formula, symmetry, theory, average volume per atom [A^3/atom]
K3Na2LiP18, P1, ML-r²SCANh, 26.3